Values estimated by a neural network for real and hypothetical materials.

## La3Al20In2Pd30 (I4/mmm), (100) surface
ML-DFT (r2SCAN) results
H adsorption energy (r2SCAN): -0.54 eV

## Dy2Au2Ga (P4/mbm), (110) surface
ML-DFT (r2SCAN) results
E_vac − EF: 3.93 eV

## BaCaNi2Pd2 (P-3m1)
ML-DFT (r2SCAN) results
plasma energy ħω_p: 2.76 eV

## Ir2Mg11 (I-43m), single Ir ↔ Mg site swap, charge: 0
ML-DFT (r2SCAN) results
energy cost of swapping two nearby atoms: 1.51 eV